Crystal	Space group	Method	Hole effective mass m_p* [m0]
C8H20N4Nb2I2	P21/c	ML-r2SCAN+rVV10	4.0